Predictions of a model fitted to DFT for known or invented materials

When amorphous germanium-arsenic-antimony-sulfur (10 at.% Ge, 22 at.% As, 4 at.% Sb and 64 at.% S) is calculated with ML-HSE06 (remark: a learned potential made the glass), the estimated bandgap energy with band tails omitted is 2.85 eV.